Surrogate-model predictions

estimated r2SCAN+rVV10 run on tetragonal In (001)/monoclinic NbSe3 (001) finished: work of separation = 0.63 J/m²
estimated r2SCAN+rVV10 run on tetragonal ZrGeO4 (112)/orthorhombic BaZnOS (110) finished: work of separation = 1.54 J/m²
estimated r2SCAN+rVV10 run on cubic YB12 (100)/trigonal Ag2BaS2 (0001) (remark: this method failed a lab check: work of separation) finished: work of separation = 0.92 J/m²
estimated r2SCAN+rVV10 run on Pm-3m ScPt3(100) on Fm-3m Ni(100) finished: work of separation = 4.21 J/m²
estimated r2SCAN+rVV10 run on cubic LaBi (100)/trigonal CaMg2N2 (0001) (remark: this method failed a lab check: work of separation) finished: work of separation = 0.82 J/m²
estimated r2SCAN+rVV10 run on Pm-3m Pd3Sn(111) on Pm-3m TaIr3(111) finished: work of separation = 4.41 J/m²
estimated r2SCAN+rVV10 run on P6/mmm AlB2(10-12) on P63/mmc Tb(0001) finished: work of separation = 3.72 J/m²
estimated r2SCAN+rVV10 run on Na (110) on CdF2 (111) (remark: this method failed a lab check: a work of adhesion's change between two substrates) finished: work of separation = 2.17 J/m²
estimated r2SCAN+rVV10 run on cubic LiZn (100)/cubic RuAl (110) finished: work of separation = 2.92 J/m²
estimated r2SCAN+rVV10 run on CoAl (110) on RuB2 (210) (remark: this method has passed no lab check, and failed one on pairs that react) finished: work of separation = 3.7 J/m²
estimated r2SCAN+rVV10 run on orthorhombic K2PtS2 (001)/tetragonal OsAl2 (001) finished: work of separation = 0.33 J/m²
estimated r2SCAN+rVV10 run on cubic KBr (100)/cubic BaTe (100) finished: work of separation = 0.22 J/m²
estimated r2SCAN+rVV10 run on Pnma PtSi(100) on C2/c NdNbO4(010) (remark: this method failed a lab check: work of separation) finished: work of separation = 1.23 J/m²
estimated r2SCAN+rVV10 run on C2221 BaNb2O6(010) on P212121 GeF2(100) finished: work of separation = 0.65 J/m²
estimated r2SCAN+rVV10 run on P6/mmm BaAg5(10-10) on I-42d MgGeAs2(001) (remark: this method failed a lab check: work of separation) finished: work of separation = 1.62 J/m²
estimated r2SCAN+rVV10 run on Pm-3m HfRu(111) on P63/mmc Co(0001) finished: work of separation = 3.95 J/m²
estimated r2SCAN+rVV10 run on cubic ErMg (100)/cubic Mg3NF3 (100) (remark: this method failed a lab check: work of separation) finished: work of separation = 1.33 J/m²
estimated r2SCAN+rVV10 run on orthorhombic ZrGe (001)/orthorhombic ZrGeTe4 (010) (remark: this method failed a lab check: work of separation) finished: work of separation = 0.84 J/m²
estimated r2SCAN+rVV10 run on monoclinic Pd7Se2 (10-1)/hexagonal Ti (0001) finished: work of separation = 4.61 J/m²
estimated r2SCAN+rVV10 run on Fm-3m Cu(110) on Pm-3m CsPbF3(100) (remark: this method failed a lab check: work of separation) finished: work of separation = 0.75 J/m²
estimated r2SCAN+rVV10 run on Sc (0001) on baddeleyite-structured HfO2 (001) (remark: this method failed a lab check: a work of adhesion's change between two substrates) finished: work of separation = 2.53 J/m²
estimated r2SCAN+rVV10 run on Pm-3m CsBr(110) on I4/mmm SrO2(001) finished: work of separation = 0.34 J/m²
estimated r2SCAN+rVV10 run on C2/m Pt3Si(110) on P-6m2 LiPd(10-11) finished: work of separation = 3.02 J/m²
estimated r2SCAN+rVV10 run on RuAl (110) on KTaO3 (110) (remark: this method failed a lab check: a work of adhesion's change between two substrates) finished: work of separation = 0.98 J/m²